Q: What does ML-r2SCAN give for Lu6NbO4Y12 [P4mm, #99]?
A: The colour CIELAB (L*) is 76.0.

Q: What does ML-r2SCAN give for LaNi8P2 [C2/m, #12]?
A: The magnetisation is 0.036 T.

Q: What does ML-r2SCAN give for AlIrLaSi [Imm2, #44]?
A: The states at Fermi level with spin-orbit coupling is 0.442 per eV per atom.

Q: What does ML-r2SCAN give for TaCrMnC2P [P63mc]?
A: The reflectance (dip in reflectance) is 45.5 %.